Surrogate-model predictions

According to ML-predicted HSE06, C substituting for Si beside Ag replacing a Si atom in diamond cubic Si (space group Fd-3m) (remark: shallow levels aren't counted) has a thermodynamic 0/-1 level above the valence band of 0.65 eV.
At the surrogate HSE06 level, a nearest-neighbor pair of a Zn atom occupying an Al site and Li at an Al site in alpha-Al2O3 (space group R-3c) (remark: shallow levels aren't counted) shows a (+1/0) level measured from the valence band maximum of 0.69 eV.
At the estimated HSE06 level, Si substituting for Hf paired with substitutional Sr on the Si sublattice in HfSiO4 (space group I41/amd) (remark: shallow levels aren't counted) shows a 0/-1 level, VBM-referenced of 2.15 eV.
According to ML-predicted HSE06, Al on Ge's site next to Fe on Ge's site in quartz-type GeO2 (remark: shallow levels aren't counted) has a thermodynamic charge transition level (0/-1) from the valence band of 2.06 eV.
At the surrogate HSE06 level, substitutional Sn on the In site next to the Si_O substitutional defect in bixbyite In2O3 (space group Ia-3) (remark: shallow levels aren't counted) shows a thermodynamic charge transition level (+1/0) from the valence band of 1.96 eV.
According to ML-HSE06, Te in place of one O atom beside C replacing an O atom in polar orthorhombic HfO2 (remark: shallow levels aren't counted) has a thermodynamic charge transition level (+2/0) from the valence band of 3.01 eV.
At the ML-estimated HSE06 level, Se on O's site next to interstitial Si in alpha-quartz SiO2 (remark: shallow levels aren't counted) shows a transition level above valence band (+2/+1) of 4.3 eV.
At the ML-predicted HSE06 level, the first-neighbour pair formed by a single Re atom replacing Zn and Se occupying one O site in wurtzite ZnO (remark: shallow levels aren't counted) shows a (+3/+2) level measured from the valence band maximum of 1.11 eV.